ML estimates for materials that may not exist (not calculations).

a CdTe/CdS0.375Te0.625 heterostructure (substrate: ZnTe(001)) was studied in ML-HSE06 + spin-orbit coupling (remark: this method failed a lab check), where its electron barrier from the first layer into the second equals -0.42 eV.

Within ML-HSE06 + spin-orbit coupling, a GaAs/Hg0.5625Mg0.4375S heterostructure (substrate: GaAs(001)) (remark: this method failed a lab check) is found to have an electron barrier from the first layer into the second of -0.73 eV.

Within ML-HSE06 + spin-orbit coupling, an Al0.625Ga0.375As/In0.4375Al0.5Ga0.0625P heterostructure (substrate: GaAs(001)) (remark: this method failed a lab check) is found to have an electron barrier from the first layer into the second of -0.21 eV.

an In0.0625Al0.375Ga0.5625Sb/Cd0.5Mg0.5Se0.6875Te0.3125 heterostructure (substrate: Al0.1875Ga0.8125Sb(001)) was studied in ML-HSE06 + spin-orbit coupling (remark: this method failed a lab check), where its electron barrier from the first layer into the second equals -0.45 eV.